Estimated by a model fitted to DFT

## Cu2O (Pn-3m), nearest-neighbour pair of Cl on the O sublattice and the Zr-on-Cu substitution
ML-HSE06 results
complex binding energy, Cl_O(-1) + Zr_Cu(+1) → Cl_O–Zr_Cu(0): 0.85 eV

## monoclinic ZrO2 (P21/c), oxygen vacancy next to an extra, interstitial iron atom
ML-estimated HSE06 results
remark: shallow levels aren't counted
position of the +5/+4 level above the VBM: 1.07 eV

## α-Al2O3 (R-3c), Sc substituting for Al next to the Ca-on-Al substitution
estimated HSE06 results
remark: shallow levels aren't counted
+2/+1 ionization level above the VBM: 0.18 eV

## zinc-blende GaP, nearest-neighbour configuration of Fe substituting for Ga and the Sb_Ga substitutional defect
estimated HSE06 results
binding energy of the complex formed via Fe_Ga(0) + Sb_Ga(+2) → Fe_Ga–Sb_Ga(+2): 0.09 eV

## zinc-blende ZnS, Ag-on-Zn substitution as a nearest neighbour of a single Mn interstitial
ML-HSE06 results
binding energy associated with Ag_Zn(-1) + Mn_i(+2) → Ag_Zn–Mn_i(+1): 1.29 eV

## ferroelectric orthorhombic HfO2, complex of a phosphorus atom occupying a hafnium site and strontium on the hafnium site
surrogate HSE06 results
Fermi-level-dependent binding energy at mid-gap: 1.1 eV

## CuAu-I ordered InGaAs2, first-neighbour pair formed by one Sn atom in place of a host In atom and Mo on the Ga sublattice, an ordered alloy
estimated HSE06 results
energy lowering upon pairing, Mo_Ga(0) + Sn_In(+1) → Mo_Ga–Sn_In(+1): -0.01 eV

## zinc-blende SiGe (F-43m), first-neighbour pair formed by P occupying one Si site and one Y atom in place of a host Si atom, an ordered alloy
ML-predicted HSE06 results
energy gain upon P_Si(+1) + Y_Si(-1) → P_Si–Y_Si(0): 0.41 eV

## cubic BAs, interstitial Ni beside a V_B vacancy
ML-HSE06 results
remark: shallow levels aren't counted
transition level for -1/-2 relative to the VBM: 1.21 eV

## 4H-SiC (P63mc), S_C-Be_i pair
surrogate HSE06 results
remark: shallow levels aren't counted
depth of the +2/+1 level below the CBM: 0.83 eV

## diamond cubic Si, 1NN complex of an extra Mn atom between lattice sites with an extra Si atom between lattice sites
estimated HSE06 results
pair binding energy for a Fermi level at mid-gap: 2.13 eV

## C (Fd-3m), interstitial Au atom [0], diamond-cubic
ML-estimated r2SCAN results
migration energy: 5.13 eV

## wurtzite AlN, complex of Se in place of one N atom and W replacing an Al atom
ML-HSE06 results
remark: shallow levels aren't counted
ε(+4/+3) − E_V: 1.09 eV

## bixbyite In2O3, Zn on In's site next to a vacancy of In
estimated HSE06 results
remark: shallow levels aren't counted
CBM-referenced depth of ε(-1/-4): 0.02 eV

## zinc-blende GaAs (F-43m), Ga_As-P_Ga pair
ML-estimated HSE06 results
remark: shallow levels aren't counted
transition level above valence band (0/-2): 1.32 eV

## rock-salt MgO, P substituting for Mg next to interstitial H
surrogate HSE06 results
remark: shallow levels aren't counted
transition level above valence band (-1/-2): 5.77 eV

## GeO2 (P42/mnm), interstitial Sb atom in the -1 charge state, rutile
ML-predicted HSE06 results
activation energy for migration: 1 eV

## TiO2 (I41/amd), interstitially diffusing Cr in charge state +1, anatase
ML-predicted r2SCAN results
long-range migration barrier: 0.95 eV

## hexagonal La2O3, Sn_La-Y_La complex
ML-predicted HSE06 results
energy gain upon Sn_La(-3) + Y_La(0) → Sn_La–Y_La(-3): 0.15 eV

## hafnon, HfSiO4, nearest-neighbor pair of substitutional In on the Si sublattice and Fe substituting for Si
surrogate HSE06 results
binding energy for all-neutral constituents: 0.93 eV

## beta-Ga2O3 (C2/m), substitutional Cu on the Ga site and one Sc atom in place of a host Ga atom side by side
surrogate HSE06 results
binding energy of the complex formed via Cu_Ga(-2) + Sc_Ga(0) → Cu_Ga–Sc_Ga(-2): 0.11 eV

## InGaZnO4 (P2/m), first-neighbour pair formed by a single Sb atom replacing Ga and the In vacancy, an ordered alloy
ML-estimated HSE06 results
remark: shallow levels aren't counted
transition level above valence band (+2/0): 0.77 eV

## wurtzite GaN, Ge_Ga-Co_i pair
estimated HSE06 results
fixed-charge binding energy (q = 0): -0.36 eV

## 2H-WS2 (P63/mmc), one H atom in an interstitial position immediately neighbouring Na on the W sublattice
ML-HSE06 results
binding energy (attraction positive) for Na_W(-1) + H_i(+1) → Na_W–H_i(0): 1.53 eV